MgMn2V3Cu2Se10 (P2/m) by ML-r2SCAN → predicted electronic band gap 0.00 eV
Al2InNi3Pt6 (P-31m) by ML-r2SCAN → predicted electronic band gap 0.00 eV
Im-3m K(100) on Pnnm FeSe2(010) by ML-r2SCAN+rVV10 with HSE06 band edges (remark: this method failed a lab check) → electron barrier height 1.31 eV
HfTi2B6 (C2/m), (310) surface by ML-r2SCAN+rVV10 → work function 4.39 eV